crystal, space group, system, functional, remark, result
K₂Zn₂O₃, P2₁/c, -, "ML-r2SCAN, quasi-harmonic to first order", -, mean linear thermal expansion coefficient at room temperature from r2SCAN 15.2 ppm/°C
TiW₇S₁₆, R3m, -, ML-HSE06+D3, -, predicted E_gap 0.20 eV
Rb₂Mg₂AlInP₄, P-1, -, ML-r2SCAN meta-GGA, without LO-TO splitting, highest phonon wavenumber at q = 0 (without LO–TO splitting) 409 cm⁻¹
NbTaF₆(0001) surface, R-3, -, ML-r2SCAN+rVV10, -, ionisation energy 4.47 eV
CsHf₂Sb₂N, P4/mmm, "neutral N vacancy (V_N), N-rich", ML-r2SCAN meta-GGA, -, formation energy 4.24 eV
ScSn₂ on top of 4H-SiC(0001), -, -, ML-r2SCAN with HSE06 band edges, this method failed a lab check, Schottky barrier to the conduction band 1.26 eV
Sr₂FeGe₂O₇(001) surface, P2₁2₁2, -, ML-r2SCAN+U+rVV10, -, surface energy per unit area 0.93 J/m^2
Ca₃Mg₂As₄, C2/m, -, ML-r2SCAN+rVV10, without LO-TO splitting, highest phonon wavenumber at q = 0 (without LO–TO splitting) 328 cm⁻¹
Ni₂SiP(001) surface, Pbca, -, an ML model of the study of adsorption in HSE06+D4 (starting from r2SCAN's structures), -, H adsorption energy (HSE06+D4) -0.58 eV
Be8Zn2Te5Se5, Cc, -, ML-HSEsol, -, static k value 8.1
amorphous SiO2/HfO2 with an oxide layer of 50% Ag and 50% V, -, -, ML-r2SCAN meta-GGA, a learned potential made the glass; this method failed a lab check; the HfO2 is largely crystalline, change in threshold voltage -0.616 V
Ge–amorphous Al₀.₆Mg₀.₄O₀.₉₅N₀.₂₄ interface, -, -, ML-r2SCAN with hybrid band edges, a learned potential made the glass; this method failed a lab check, conduction band offset (insulator relative to the semiconductor) 2.23 eV
YSiSe, P4/nmm, -, ML-rev-vdW-DF2, -, ΔH_f -1.25 eV per atom
Zn₂PN₃, Pban, "interchange of one Zn atom and one P atom, charge: 0", ML-r2SCAN meta-GGA, -, ΔE for site exchange of a nearby atom pair 4.29 eV
NiIn₃, Cm, -, ML-r2SCAN meta-GGA, -, shear modulus 29.5 GPa
"amorphous SiO2/HfO2 with an oxide layer of Ti, at 10.9×10¹⁴ cations/cm²", -, -, ML-r2SCAN meta-GGA, a learned potential made the glass; this method failed a lab check; the HfO2 is largely crystalline, change in threshold voltage -0.090 V
Mo, Im-3m, single copper impurity atom, ML-r2SCAN meta-GGA, -, solution enthalpy referenced to the pure solute element 1.12 eV
CuMoO₄, P2/c, "interchange of one Cu atom and one Mo atom, charge: 0", ML-r2SCAN meta-GGA, -, ΔE for site exchange of a nearby atom pair 3.12 eV
Y₂S₃, Pnma, "antisite Y on the S sublattice (Y_S), in the growth that favours it most", ML-r2SCAN+rVV10 with HSE06 band edges, further charges may be stable, defect formation energy at mid-gap 0.96 eV
Zr₂Pt₂In, P4/mbm, -, ML-r2SCAN meta-GGA, -, average linear thermal expansivity at room temperature 9.5 ppm/°C
melt-quenched amorphous B₀.₃₂Co₀.₃₁Fe₀.₃Cr₀.₀₇, -, -, ML-r2SCAN meta-GGA, a learned potential made the glass; the modulus is about 15% above a fully relaxed glass's, Young's modulus 206 GPa
La₂Pt₂Al, Cmmm, -, ML-r2SCAN meta-GGA, -, shear modulus 29.8 GPa
"AlGaAs (Al content 68.75%)/GaP interface, (001) orientation, at the in-plane lattice constant of AlP", -, -, ML-HSE06 with spin–orbit coupling, this method failed a lab check, valence band offset (first layer relative to the second layer) 0.27 eV
SrMgSi2P4, Fddd, "(012) surface, from the bulk band edges", ML-HSE06 hybrid DFT, -, ionisation energy 5.24 eV
V4Fe2Ni9Ru9, Imm2, -, ML-r2SCAN meta-GGA, -, ΔH_f -0.10 eV per atom
I4/mmm TiGa3(112) on F-43m CdSe(110), -, -, ML-r2SCAN+rVV10 with HSE06 band edges, this method failed a lab check, Schottky barrier to the conduction band -0.16 eV
HgZnBr₄, I-4, Se substitutional on Br (Se_Br), "an ML model of the study of a defect (r2SCAN+rVV10, against HSE06's band edges)", further charges may be stable, defect formation enthalpy at mid-gap E_F under the growth conditions most favourable to the defect 1.29 eV
"InP/InAsP (P content 93.75%) interface, (001) orientation, at the in-plane lattice constant of GaSb", -, -, ML-HSE06 with spin–orbit coupling, this method failed a lab check, valence band offset (first layer relative to the second layer) -0.03 eV
glassy Al₀.₆Si₀.₃₁La₀.₀₉O₁.₆₆, -, -, ML-r2SCAN meta-GGA, a learned potential made the glass, energy of formation per atom -3.13 eV per atom
B₃₅As₅P₁₈N₁₂, I-4c2, Si substitutional on B (Si_B), ML-HSE06 hybrid DFT, further charges may be stable, charge-state transition level (+/0) referenced to the VBM 1.96 eV
BaRhAs2, Fmm2, -, ML-r2SCAN meta-GGA, -, shear modulus 28.4 GPa
Hf₃Pt₂Al₄, C2/m, -, ML-r2SCAN meta-GGA, -, ΔH_f -0.84 eV per atom